Rough figures, taken from calculations and perturbed at random

According to approximate hybrid DFT (HSE06), a N dopant on an O site neighboring a Mg dopant on an In site (N_O–Mg_In) in cubic In2O3 (remark: the host may rearrange around Mg_In–N_O(+4)) has a charge-state transition level (+4/+2) under the CBM of 1.63 eV.
At the approximate hybrid DFT (HSE06) level, a vacancy on the Hf sublattice neighboring a Ti dopant on a Hf site (V_Hf–Ti_Hf) in HfO2 [Pca2_1, orthorhombic] (remark: Ti_Hf–v_Hf(-5) may not be converged; Ti_Hf–v_Hf(-6) may not be converged; Ti_Hf–v_Hf can rearrange into a lower defect) shows a charge-state transition level (-5/-6) under the CBM of 0.05 eV.